# Predictions of a model fitted to DFT for known or invented materials (not first-principles results)

## zirconium disilicide/InGaAs2(110) interface
ML-r2SCAN results
interface energy: 0.43 J/m²

## ScAu/cadmium selenide (000-1) interface
ML-r2SCAN results
interface energy: -0.78 J/m²